AgBCr<sub>2</sub>O<sub>7</sub> in C2
functional: ML-r2SCAN+U
P-wave velocity V<sub>P</sub>: 5.58 km/s

BaCuNiF6 in C2
functional: ML-r2SCAN+U
P-wave velocity V<sub>P</sub>: 4.43 km/s

Mo<sub>2</sub>Tl<sub>2</sub>Sc<sub>4</sub>CaSe<sub>2</sub>O<sub>12</sub> in P-3
functional: ML-DFT-r2SCAN
P-wave velocity V<sub>P</sub>: 4.42 km/s

Sr2Li3Ca3Al7Pd7 in P1
functional: ML-DFT-r2SCAN
P-wave velocity V<sub>P</sub>: 4.56 km/s

La6Cu8Ni4Sn9Te3 in P1
functional: ML-DFT-r2SCAN
P-wave velocity V<sub>P</sub>: 4.15 km/s

HfSc<sub>3</sub> in Imm2
functional: ML-DFT-r2SCAN
P-wave velocity V<sub>P</sub>: 4.77 km/s

Ga<sub>6</sub>Al<sub>4</sub>Mn<sub>2</sub>Tb in P-3m1
functional: ML-DFT-r2SCAN
P-wave velocity V<sub>P</sub>: 5.01 km/s

Fe<sub>4</sub>GaNb<sub>3</sub>B<sub>4</sub> in C2/c
functional: ML-DFT-r2SCAN
P-wave velocity V<sub>P</sub>: 7.23 km/s

Ga10SbP9 in Cm
functional: ML-r2SCAN+rVV10
P-wave velocity V<sub>P</sub>: 5.94 km/s

AuBa<sub>2</sub>N in Pnma
functional: ML-r2SCAN+rVV10
P-wave velocity V<sub>P</sub>: 2.83 km/s

Cu<sub>3</sub>Ac<sub>2</sub> in Cmcm
functional: ML-DFT-r2SCAN
P-wave velocity V<sub>P</sub>: 2.94 km/s

Pd<sub>4</sub>Tc<sub>3</sub>Al<sub>3</sub>Zr<sub>3</sub> in I4/mmm
functional: ML-DFT-r2SCAN
P-wave velocity V<sub>P</sub>: 5.76 km/s

ScCoIr2H2 in Cmmm
functional: ML-DFT-r2SCAN
P-wave velocity V<sub>P</sub>: 5.08 km/s

Pb<sub>9</sub>Zr<sub>5</sub> in P4/n
functional: ML-DFT-r2SCAN
P-wave velocity V<sub>P</sub>: 3.35 km/s

Rb<sub>3</sub>TlTe<sub>3</sub> in P2<sub>1</sub>/m
functional: ML-DFT-r2SCAN
P-wave velocity V<sub>P</sub>: 2.10 km/s

Sc5Zn4In in P4/mmm
functional: ML-DFT-r2SCAN
P-wave velocity V<sub>P</sub>: 5.25 km/s

Ga<sub>2</sub>VY<sub>3</sub>C<sub>2</sub> in P3m1
functional: ML-DFT-r2SCAN
P-wave velocity V<sub>P</sub>: 5.65 km/s

C<sub>12</sub>H<sub>10</sub>CrN<sub>4</sub>O<sub>6</sub>V<sub>2</sub> in P-1
functional: ML-r2SCAN+rVV10
P-wave velocity V<sub>P</sub>: 3.89 km/s

Ta3WMn2 in P4/mmm
functional: ML-DFT-r2SCAN
P-wave velocity V<sub>P</sub>: 5.04 km/s

AlIn<sub>4</sub>Y<sub>5</sub> in P4/mmm
functional: ML-DFT-r2SCAN
P-wave velocity V<sub>P</sub>: 4.01 km/s

AgSc<sub>3</sub>Ca<sub>7</sub>C<sub>3</sub>N in I-4m2
functional: ML-DFT-r2SCAN
P-wave velocity V<sub>P</sub>: 5.45 km/s

Ga<sub>4</sub>H<sub>12</sub>AlN in P2<sub>1</sub>/c
functional: ML-r2SCAN+rVV10
P-wave velocity V<sub>P</sub>: 3.22 km/s

Ni<sub>4</sub>Mg<sub>16</sub>YCa<sub>3</sub> in Pmma
functional: ML-DFT-r2SCAN
P-wave velocity V<sub>P</sub>: 5.36 km/s

Lu<sub>2</sub>Na<sub>2</sub>O<sub>7</sub> in Fd-3m
functional: ML-DFT-r2SCAN
P-wave velocity V<sub>P</sub>: 5.37 km/s